Surrogate-model predictions

At the estimated DFT-HSE06 level, a germanium–phosphorus defect pair (Ge_In–P_O) in bixbyite In2O3 (Ia-3, No. 206) shows a binding energy of the complex (Ge_In^{+1} + P_O^{-1} -> (Ge_In–P_O)^{0}, energy released on pairing) of 1.1 eV.
According to ML-predicted DFT-HSE06, a gold–boron defect pair (Au_Si–B_Si) in 4H-SiC has a binding energy of the complex (Fermi energy at mid-gap, energy released on pairing) of -0.11 eV.